Estimated by a model fitted to DFT

Formula	Theory	Remark	Interfacial work of separation [J/m2]
cubic ZnS(110)/IrSb3(110) interface	ML-estimated r2SCAN+rVV10	-	0.68
PrHg(111)/MnIr(101) interface	ML-estimated r2SCAN+rVV10	-	2.84
PtTe(0001)/ScPd3(110) interface	ML-estimated r2SCAN+rVV10	-	1.89
Y3Ge5(010)/ScPt3(100) interface	ML-estimated r2SCAN+rVV10	-	3.47
PrOI(001)/ZnIn2Se4(100) interface	ML-estimated r2SCAN+rVV10	-	0.2
Er(10-10)/PtSi(011) interface	ML-estimated r2SCAN+rVV10	-	3.93
Pm-3m LaPd3(111) on Fm-3m Ag(111)	ML-estimated r2SCAN+rVV10	-	2.37
Mo2C(010)/LaZn5(11-21) interface	ML-estimated r2SCAN+rVV10	-	3.43
P4/mmm TaRu(111) on P63/mmc AlTi4N3(0001)	ML-estimated r2SCAN+rVV10	-	4.99
Rh(111)/LaPd3(111) interface	ML-estimated r2SCAN+rVV10	-	3.44
Pd3Sn(100)/RuO2(110) interface	ML-estimated r2SCAN+rVV10	-	1.86
P4/mbm Hf3Ge2(110) on I4/mcm Ta5Si3(101)	ML-estimated r2SCAN+rVV10	-	4.24
Ag2SeO4(001)/LaYO3(110) interface	ML-estimated r2SCAN+rVV10	-	1.34
Cmce Ga(100) on Pnma GeSe(100)	ML-estimated r2SCAN+rVV10	this method failed a lab check: work of separation	0.62
ZrTe5(010)/TlBiTe2(0001) interface	ML-estimated r2SCAN+rVV10	this method failed a lab check: work of separation	0.27
Al3Sc(111) on B-ended AlB2(0001) (aluminium diboride structure)	ML-estimated r2SCAN+rVV10	this method has passed no lab check, and failed one on pairs that react	3
Co2MnSi(110)/SiC(110) [F-43m] interface	ML-estimated r2SCAN+rVV10	this method failed a lab check: work of separation	3.2
Fm-3m ScS(100) on Pm-3m RuAl(110)	ML-estimated r2SCAN+rVV10	-	2.37
β-W(111)/Ra(110) interface	ML-estimated r2SCAN+rVV10	-	1.95
Pm-3n Mo3Ge(100) on Fm-3m Pd(100)	ML-estimated r2SCAN+rVV10	-	4.7
HfGe2(010)/Ag(100) interface	ML-estimated r2SCAN+rVV10	-	2.2
PtCoO2(11-20)/Al(111) interface	ML-estimated r2SCAN+rVV10	-	3.33
Ti(0001)/VB2(10-11) interface	ML-estimated r2SCAN+rVV10	-	5.18
Ni3Si(111)/Ta5Si3(110) interface	ML-estimated r2SCAN+rVV10	-	4.51
Cmcm NiB(010) on I4/mmm Y2BiO2(001)	ML-estimated r2SCAN+rVV10	-	2.77
LiBr(110)/Gd2O3(110) interface	ML-estimated r2SCAN+rVV10	-	0.88
I41md NbP(101) on P-6m2 WC(10-10)	ML-estimated r2SCAN+rVV10	-	3.45
MnSb(10-10)/BaSrTi2O6(100) [perovskite (110)] interface	ML-estimated r2SCAN+rVV10	this method failed a lab check: work of separation	1
Ir(110)/PtSn2(110) interface	ML-estimated r2SCAN+rVV10	-	3.54
PtGe2(110)/VFeSb(100) interface	ML-estimated r2SCAN+rVV10	this method failed a lab check: work of separation	2.27
MoN(11-20)/Sb2Te(0001) interface	ML-estimated r2SCAN+rVV10	-	1.36
NbTe2(10-1)/PtS(101) interface	ML-estimated r2SCAN+rVV10	this method failed a lab check: work of separation	0.59